Crystal; Space group; Case; Functional; Remark; Result
Mn; P4132; dilute S solute; ML-r2SCAN; -; solution energy referenced to the solute's elemental chemical potential -0.50 eV
BaSr3Ta2Co2O12; #14; -; ML-r2SCAN+U and HSE06; -; static k value 29.8
SrMn2B6; Immm; (031) surface; an ML model of the study of adsorption in HSE06 (starting from r2SCAN's structures); -; S adsorption energy (HSE06) -2.19 eV
yttrium iridium selenide Y2Ir2Se; #139; -; ML-r2SCAN; -; plasma energy 3.60 eV
(101)-oriented Be3Cd3Si2O10 surface; #62; from the bulk band edges; ML-r2SCAN; -; ionisation energy 6.64 eV
InP0.375Sb0.625/CdS0.1875Se0.0625Te0.75 heterostructure grown on MgTe(110); -; -; ML-HSE06+SOC; this method failed a lab check; barrier height for holes going from InP0.375Sb0.625 to CdS0.1875Se0.0625Te0.75 0.66 eV
Rb2SOF4; #63; -; ML-r2SCAN; -; average electron effective mass 3.1 m_0
Fe-Nb-Be compound Fe3Nb2Be3; #121; (102) face; ML-r2SCAN; -; vacuum work function 4.19 eV